Surrogate-model predictions

compound	symmetry	case	functional	result
silicon	-	interstitial Cr paired with a Cr atom at an interstitial site	ML-HSE06	binding energy (positive if they attract) (Cr_i(+1) + Cr_i(+1) → Cr_i–Cr_i(+2)) 0.21 eV
monoclinic HfO2	-	Cr at an interstitial site in the first coordination shell of Ta on the Hf sublattice	ML-estimated HSE06	energy lowering upon pairing, Ta_Hf(+1) + Cr_i(+4) → Ta_Hf–Cr_i(+5) -0.69 eV
α-Al2O3	R-3c	Ga occupying one Al site immediately neighbouring La substituting for Al	ML-HSE06	complex binding energy for total charge +1 0.19 eV
wurtzite GaN	P63mc	single P atom replacing Ga paired with one C atom in place of a host Ga atom at nearest-neighbour distance	ML-predicted HSE06	complex binding energy for total charge +1 1.58 eV
4H-SiC	-	nearest-neighbor pair of a K interstitial and a vacant C site	ML-predicted HSE06	energy released by the reaction v_C(-1) + K_i(+1) → v_C–K_i(0) 2.07 eV